Provenance: each value below was estimated by a machine-learned model emulating the named method, and none was calculated or measured. Some random noise has been added.

ML-predicted r2SCAN predicts the relaxed adhesion energy (work per area to split the interface, minimized over which surface keeps the impurity) for an overlayer of Mg(0001) on V-ended V3Si(001) (A15 structure) with 4.6 Mg atoms per square nanometre at the buried interface (remark: not checked against measurements) to be 1.54 J/m².
Question: For the Tl(0001)/lithium metasilicate-type Li2SiO3(100) junction incorporating 6.0 atoms of O per square nanometre (remark: this method failed a lab check: a work of adhesion's change between two substrates), what is the interfacial work of separation in ML-predicted r2SCAN+rVV10? Answer: 0.2 J/m2.
Modelling the Ni(001)/N-ended TaN(11-21) (ε-TaN structure) junction incorporating Ti at a dose of 1.2e15 cm^-2 (remark: not checked against measurements) with ML-predicted r2SCAN, one finds that the relaxed separation work is about 4.4 J/m2.
As for RuAl(110) in contact with YOF(0001) (rhombohedral oxyfluoride structure) across an interface containing 8.1 atoms/nm² of Cl (remark: this method failed a lab check: a work of adhesion's change between two substrates), the relaxed work of separation with ML-predicted r2SCAN+rVV10 comes out at 0.26 J/m².
Applied to the Na(110)/Ru-ended RuSi(111) (caesium chloride structure) interface with a sheet density of 1.1e15 N atoms per cm² (remark: not checked against measurements), ML-predicted r2SCAN gives the interfacial work of separation (both surfaces relaxed, impurity retained by the one that binds it more strongly) as 1.3 J/m2.
Result for the Ag(001)/rock salt-type TiN(110) boundary decorated with N at an areal density of 10.6 nm^-2 (remark: not checked against measurements), ML-predicted r2SCAN level, relaxed adhesion energy (work per area to split the interface, minimized over which surface keeps the impurity): about 1.2 J/m².
Here the interfacial work of separation for a film of Mo(110) on bixbyite-type Sc2O3(110) with 1/3 ML of F at the interface (remark: this method failed a lab check: a work of adhesion's change between two substrates) is given by ML-predicted r2SCAN+rVV10 as 1.6 J/m².
If ML-predicted r2SCAN+rVV10 is used for an interface holding 10.6 atoms/nm² of H between Mo(110) and Fe2P-type Pd2Si(10-11) (remark: this method has passed no lab check, and failed one on pairs that react), the resulting work of separation (relaxed, with the impurity staying on whichever surface gives the lower energy) is 1.9 J/m2.
According to ML-predicted r2SCAN+rVV10, the work of separation after relaxation for Co(0001) on TiC(110) (rock salt structure) with B at an areal density of 6.6 nm^-2 between them (remark: this method has passed no lab check, and failed one on pairs that react) equals 4.0 J/m².
Here the separation energy per unit area (after relaxation, impurity kept on the side that minimizes the energy) for the Ag(111)/Mo-ended Mo3Si(001) (A15 structure) boundary decorated with 2.1 atoms of O per square nanometre (remark: this method has passed no lab check, and failed one on pairs that react) is given by ML-predicted r2SCAN+rVV10 as about 1.6 J/m².
The ML-predicted r2SCAN result for the relaxed adhesion energy (work per area to split the interface, minimized over which surface keeps the impurity) of Cu(111) bonded to LaScO3(100) (orthorhombic perovskite structure) with Cr at 4.4 atoms per nm² in between (remark: not checked against measurements) is about 0.8 J/m².
